Approximate values from a learned model for materials that may not exist (not calculations).

We ran an ML model of a dielectric-dependent hybrid with spin–orbit coupling on β-Al1.25In0.25Ga0.5O3/β-In0.25Ga1.75O3 on β-Al0.25Ga1.75O3(010) (remark: this method failed a lab check) and found that its valence band discontinuity ΔEv (positive if higher in the first layer) is -0.11 eV. We ran an ML model of a dielectric-dependent hybrid with spin–orbit coupling on the β-(AlxIn1−x)2O3 (x = 0.75)/β-AlxIn1−xGaO3 (x = 0.75) heterojunction on a (−201) β-InGaO3 substrate (remark: this method failed a lab check) and found that its valence band discontinuity ΔEv (positive if higher in the first layer) is -0.20 eV. When β-Al0.75Ga1.25O3/β-AlIn0.5Ga0.5O3 on β-Al1.5Ga0.5O3(001) is calculated with an ML model of a dielectric-dependent hybrid with spin–orbit coupling (remark: this method failed a lab check), the valence band discontinuity ΔEv (positive if higher in the first layer) is -0.24 eV. We ran an ML model of a dielectric-dependent hybrid with spin–orbit coupling on the Sr0.5Pb0.5Zr0.25Ge0.75O3/LaxBi1−xGaO3 (x = 0.5) heterojunction on a (001) AgNbO3 substrate (remark: this method failed a lab check) and found that its valence band discontinuity ΔEv (positive if higher in the first layer) is 0.01 eV. When the KNbO3/SrxCa1−xZrO3 (x = 0.5) heterojunction on a (001) LaAl0.25Sc0.75O3 substrate is calculated with an ML model of a dielectric-dependent hybrid with spin–orbit coupling (remark: this method failed a lab check), the valence band discontinuity ΔEv (positive if higher in the first layer) is 0.56 eV. When the BaxPb1−xHfO3 (x = 0.5)/CaZrO3 heterojunction on a (001) PrScO3 substrate is calculated with an ML model of a dielectric-dependent hybrid with spin–orbit coupling (remark: this method failed a lab check), the valence band discontinuity ΔEv (positive if higher in the first layer) is 0.87 eV. We ran an ML model of a dielectric-dependent hybrid with spin–orbit coupling on β-Ga2O3/β-Al1.5Ga0.5O3 on β-Al0.75Ga1.25O3(010) (remark: this method failed a lab check) and found that its valence band discontinuity ΔEv (positive if higher in the first layer) is 0.13 eV. When K0.5Na0.5TaO3/Ba0.5Sr0.5TiO3 on La0.5Bi0.5GaO3(001) is calculated with an ML model of a dielectric-dependent hybrid with spin–orbit coupling (remark: this method failed a lab check), the valence band discontinuity ΔEv (positive if higher in the first layer) is -0.54 eV. When SrSn0.75Ti0.25O3/SrZr0.25Ti0.75O3 on Ba0.5Ca0.5HfO3(001) is calculated with an ML model of a dielectric-dependent hybrid with spin–orbit coupling (remark: this method failed a lab check), the valence band discontinuity ΔEv (positive if higher in the first layer) is -0.52 eV. When the KTaO3/BaxPb1−xZrO3 (x = 0.5) heterojunction on a (001) PbSnO3 substrate is calculated with an ML model of a dielectric-dependent hybrid with spin–orbit coupling (remark: this method failed a lab check), the valence band discontinuity ΔEv (positive if higher in the first layer) is -0.60 eV. When the Sr0.5Pb0.5Zr0.25Ge0.75O3/PbSnO3 heterojunction on a (001) PbZr0.25Ti0.75O3 substrate is calculated with an ML model of a dielectric-dependent hybrid with spin–orbit coupling (remark: this method failed a lab check), the valence band discontinuity ΔEv (positive if higher in the first layer) is 0.12 eV. We ran an ML model of a dielectric-dependent hybrid with spin–orbit coupling on the AgNbO3/BaSnxGe1−xO3 (x = 0.5) heterojunction on a (001) NdScO3 substrate (remark: this method failed a lab check) and found that its valence band discontinuity ΔEv (positive if higher in the first layer) is 0.84 eV. We ran an ML model of a dielectric-dependent hybrid with spin–orbit coupling on the PbTixGe1−xO3 (x = 0.25)/CaSnO3 heterojunction on a (001) LaAlO3 substrate (remark: this method failed a lab check) and found that its valence band discontinuity ΔEv (positive if higher in the first layer) is 1.71 eV. When the β-AlInxGa1−xO3 (x = 0.5)/β-(AlxGa1−x)2O3 (x = 0.375) heterojunction on a (010) β-Ga2O3 substrate is calculated with an ML model of a dielectric-dependent hybrid with spin–orbit coupling (remark: this method failed a lab check), the valence band discontinuity ΔEv (positive if higher in the first layer) is -0.07 eV. When NaTa0.75Sb0.25O3/NaTaO3 on NaTa0.75Sb0.25O3(001) is calculated with an ML model of a dielectric-dependent hybrid with spin–orbit coupling (remark: this method failed a lab check), the valence band discontinuity ΔEv (positive if higher in the first layer) is -0.15 eV. We ran an ML model of a dielectric-dependent hybrid with spin–orbit coupling on the β-Ga2O3/β-(AlxGa1−x)2O3 (x = 0.625) heterojunction on a (001) β-Al0.25In0.25Ga1.5O3 substrate (remark: this method failed a lab check) and found that its valence band discontinuity ΔEv (positive if higher in the first layer) is 0.20 eV.